Machine-learning estimates, not calculations

When P21/m HfTe3(001) on Im-3m V(100) is calculated with estimated r²SCAN+rVV10, the W_sep is 2.06 J/m2.
When RuB₂(100)/GaF₃(011̄2) is calculated with estimated r²SCAN+rVV10 (remark: this method failed a lab check: work of separation), the W_sep is 1.03 J/m2.
When LiTl(110)/TeO₃(011̄2) is calculated with estimated r²SCAN+rVV10 (remark: this method failed a lab check: work of separation), the W_sep is 3.64 J/m2.
When Fm-3m NbN(100) on P63/mmc GaS(0001) is calculated with estimated r²SCAN+rVV10 (remark: this method failed a lab check: work of separation), the W_sep is 0.8 J/m2.
We ran estimated r²SCAN+rVV10 on t-ZrO₂(001)/LaCuOSe(101) and found that its W_sep is 0.66 J/m2.
We ran estimated r²SCAN+rVV10 on P6/mmm HfB2(11-20) on I-42m Ag2ZnSnS4(001) (remark: this method failed a lab check: work of separation) and found that its W_sep is 1.8 J/m2.
When P63/mmc ZrNi3(10-11) on Fm-3m MgSe(100) is calculated with estimated r²SCAN+rVV10 (remark: this method failed a lab check: work of separation), the W_sep is 1.73 J/m2.
We ran estimated r²SCAN+rVV10 on NiMnSb(111)/Sr₂PdO₃(001) (remark: this method failed a lab check: work of separation) and found that its W_sep is 2.22 J/m2.
When NbAs(001)/RbSmO₂(101̄1) is calculated with estimated r²SCAN+rVV10 (remark: this method failed a lab check: work of separation), the W_sep is 1.12 J/m2.
We ran estimated r²SCAN+rVV10 on HfRu(110)/Cu₂GeS₃(010) (remark: this method failed a lab check: work of separation) and found that its W_sep is 2.8 J/m2.
We ran estimated r²SCAN+rVV10 on Ir(111) on PbWO₄(101) (remark: this method failed a lab check: a work of adhesion's change between two substrates) and found that its W_sep is 0.79 J/m2.
We ran estimated r²SCAN+rVV10 on Ta₂Ni(110)/Pd(111) and found that its W_sep is 5.64 J/m2.
When P4/nmm LaOF(001) on F-43m ZnS(110) is calculated with estimated r²SCAN+rVV10, the W_sep is 0.9 J/m2.
We ran estimated r²SCAN+rVV10 on Im-3m W(110) on I41md NbP(001) and found that its W_sep is 4.9 J/m2.
When P63/mcm Hf5Al3N(10-10) on P3121 AlAsO4(10-12) is calculated with estimated r²SCAN+rVV10 (remark: this method failed a lab check: work of separation), the W_sep is 3.15 J/m2.
When Ca(001) on NaCl(001) is calculated with estimated r²SCAN+rVV10 (remark: this method failed a lab check: a work of adhesion's change between two substrates), the W_sep is 0.23 J/m2.
When TiN(001) on brookite-structured TiO₂(001) is calculated with estimated r²SCAN+rVV10 (remark: this method failed a lab check: a work of adhesion's change between two substrates), the W_sep is 1.41 J/m2.
We ran estimated r²SCAN+rVV10 on TiH₂(101)/Ti₅Al₂C₃(0001) and found that its W_sep is 3.87 J/m2.
When Ti₂Se(100)/Ge(111) is calculated with estimated r²SCAN+rVV10 (remark: this method failed a lab check: work of separation), the W_sep is 2.19 J/m2.
When LaZn₅(101̄0)/WS₂(0001) is calculated with estimated r²SCAN+rVV10 (remark: this method failed a lab check: work of separation), the W_sep is 1 J/m2.
When LaZn₅(112̄1)/SrSn(010) is calculated with estimated r²SCAN+rVV10, the W_sep is 1.37 J/m2.
We ran estimated r²SCAN+rVV10 on YGe₃(021)/Fe(110) and found that its W_sep is 3.09 J/m2.
When ScSe(100)/Ru₂Si(100) is calculated with estimated r²SCAN+rVV10, the W_sep is 3.13 J/m2.
When Nb₃Se₄(101̄0)/Sm₂O₂S(0001) is calculated with estimated r²SCAN+rVV10 (remark: this method failed a lab check: work of separation), the W_sep is 1.18 J/m2.